Nb2Mn3Ni (space group P63/mmc) by ML-r²SCAN => modulus of rigidity 97 GPa
TiV2O7 (space group P1) by ML-HSE => static dielectric constant κ 37.3
a-Fe63Co24Zr8B5 by ML-r²SCAN (remark: a learned potential made the glass; the modulus is about 15% above a fully relaxed glass's) => modulus of elasticity 143 GPa
Ga0.0625Al0.9375Sb/In0.125Al0.6875Ga0.1875As0.625Sb0.375 heterojunction on a (001) InAs0.625P0.375 substrate by ML-HSE06 + SOC (remark: this method failed a lab check) => valence band offset of Al0.9375Ga0.0625Sb with respect to In0.125Al0.6875Ga0.1875As0.625Sb0.375 0.27 eV
melt-quenched amorphous Al0.32Y0.27Hf0.26In0.15O0.65N0.65 by ML-r²SCAN (remark: a learned potential made the glass) => static dielectric constant 18.2
Ca3Ta on amorphous HfSiO4 with 4.5 O/nm² between them by ML-r²SCAN (remark: a learned potential made the glass; this method failed a lab check) => eWF 3.69 eV
amorphous Ge55Si11Se34 by ML-HSE (remark: a learned potential made the glass) => estimated band gap Eg excluding band-tail states 1.64 eV
Nb2SrO4(100) surface (space group I4_1/a), from the bulk band edges by ML-r²SCAN => valence band maximum below the vacuum level 3.09 eV
a-Co57Zr22B21 by ML-r²SCAN (remark: a learned potential made the glass; the modulus is about 15% above a fully relaxed glass's) => modulus of elasticity 156 GPa
Fd-3m TiW(110) [bcc (110)]/P4_2/mnm GeO2(100) by ML-r2SCAN+rVV10 (remark: this method failed a lab check) => work of separation (WoS) 4.37 J/m2
InMn2AgSe4 (space group I-42m), 300 K by ML-r2SCAN+rVV10 => κL (isotopically pure) 1.63 W/(m K)
Fm-3m LiCl(100)/F-43m AlSb(110) heterojunction by ML-r2SCAN+rVV10 with HSE06 band edges => valence band offset of LiCl with respect to AlSb -3.93 eV
I-4 ZnAl2Se4(100)/Fm-3m CrN(100) heterojunction by ML-r2SCAN+rVV10 with HSE06 band edges => valence band offset of ZnAl2Se4 with respect to CrN -1.71 eV
AlP (space group P-3m1), (0001) surface by ML-r2SCAN+rVV10 => valence band maximum below the vacuum level 5.64 eV
Rb12InGe4NbS18 (space group Cm) by ML-DD-r2SCANH with spin-orbit coupling => estimated E_gap 3.76 eV
Fm-3m LiBr(100)/P4mm BaTiO3(110) heterojunction by ML-r2SCAN+rVV10 with HSE06 band edges => valence band offset of LiBr with respect to BaTiO3 0.61 eV
Zn3Hg3Te2O12 (space group Ia-3d), O vacancy by ML-DD-RSH-CAM (remark: further charges may be stable) => E(1+/0) - E_VBM 2.79 eV
Ir(001) on Ta2O5(110) (B-type pentoxide structure) by ML-r2SCAN+rVV10 (remark: this method failed a lab check) => interfacial cleavage energy 1.46 J/m2
Zn4Au3CuSr2 (space group P-4m2) by ML-r²SCAN => formation energy -0.45 eV atom⁻¹
Mo2S3–diamond(001) interface by ML-r²SCAN => γ_int 4.23 J/m2
MgYCa2Se (space group P4/mmm) by ML-r²SCAN => Drude plasma energy ħΩ_p 2.81 eV
CuAgBi8Te8 (space group P-1) by ML-r²SCAN => Drude plasma energy ħΩ_p 2.61 eV
melt-quenched amorphous TiO2-PbO (molar ratio 87:13) by ML-r2SCAN with HSE06's shift (remark: a learned potential made the glass; this method failed a lab check) => estimated Tauc bandgap Eg 3.79 eV
GaP/Al0.9375Ga0.0625As0.0625P0.9375 heterojunction on a (110) AlAs0.45P0.55 substrate by ML-HSE06 + SOC (remark: this method failed a lab check) => valence band offset of GaP with respect to Al0.9375Ga0.0625As0.0625P0.9375 0.54 eV